{"compound": "W2CuRa2Ba3Cl2O10", "space_group": "C2, #5", "method": "ML-DFT (r2SCAN)", "effective hole mass [m_0]": 6.7}